- BaSi2P2O8 (R-3m): ML-r²SCAN hole effective mass m_h* 1.87 m₀
- Zn7AuY2 (P-4m2), Au and Zn on each other's sites, charge: 0: ML-r²SCAN energy required to interchange two atoms on nearby lattice sites -0.17 eV
- NpCl4 (I41/amd): ML-HSE ion-clamped dielectric constant 3.91
- Sn4AlInK2 (Cc): ML-r2SCAN+rVV10 formation energy from the elements -0.23 eV atom⁻¹
- Pd2PtSi2 (I4/mmm), (104) facet: ML-r²SCAN γ_surf 1.22 J/m^2
- Sr2BaS3 (Immm): ML-r2SCAN+rVV10 CBM effective mass 0.43 m₀
- AgMg6Sc (P-6m2): ML-r²SCAN formation energy from the elements -0.03 eV atom⁻¹
- solid solution of antimony in gold at a temperature of 450 K: ML-r²SCAN Gibbs free energy of grain boundary segregation -0.38 eV
- Cs2TeBr2I4 (I4/m): ML-r2SCAN+rVV10 predicted band gap 1.77 eV
- TiAl(101) on Ga2O3(11−20) (corundum structure): ML-r2SCAN+rVV10 with HSE06 band edges n-type barrier height 0.19 eV
- Al2GaP3 (P3m1), (01-13) facet, from the bulk band edges: ML-HSE ionisation energy 5.97 eV
- Rb2LiNbS4 (Fddd): an ML model of an optimally tuned hybrid with spin-orbit coupling predicted band gap 4.35 eV
- cubic Laves phase Al2Ho, (100) facet: ML-r2SCAN+rVV10 workfunction 3.46 eV
- Nd2O2S (neodymium oxysulfide) (P-3m1): ML-r²SCAN direction-averaged coefficient of linear thermal expansion (CLTE) at room temperature 8.7 ppm/°C
- ScP on 6H-SiC(0001): ML-r2SCAN with HSE06 band edges (remark: this method failed a lab check) n-type barrier height 1.18 eV
- Mg3BeO4 (Pnma): ML-r2SCANh ion-clamped dielectric constant 2.79